Formula; Space group; Case; Theory; Remark; Transition level above valence band (+1/0) [eV]
TmPtSb (thulium platinum antimonide); F-43m; substitutional Ta impurity at the Sb site (Ta_Sb); ML-DD-RSH-CAM; "further charges may be stable; 4f levels left out"; 0.0
Ag2ZnSnS4 (silver zinc tin sulfide); I-4; Sn-on-Zn antisite defect (Sn_Zn); ML-HSE06 hybrid DFT; further charges may be stable; 1.1
Sc2O3 (scandium oxide); Ia-3; O self-interstitial (O_i); ML-PBE0; further charges may be stable; 1.2
YNaO2 (yttrium sodium oxide); P63/mmc; Na self-interstitial (Na_i); ML-DD-RSH-CAM; further charges may be stable; 7.1
Ge3N4; P31c; N vacancy (V_N); ML-r2SCAN with HSE06 band edges; further charges may be stable; 1.9
Tb4Sn3O12 (terbium tin oxide); P-1; substitutional Er impurity at the Tb site (Er_Tb); ML-HSE06 hybrid DFT; "further charges may be stable; 4f levels left out"; 0.7
GaAl3O6; R-3; Sr on Ga's site; ML-r2SCAN with HSE06 band edges; further charges may be stable; 1.2
Al2Ge2O7; C2/c; Ga on Ge's site; ML-HSE06 hybrid DFT; further charges may be stable; 0.6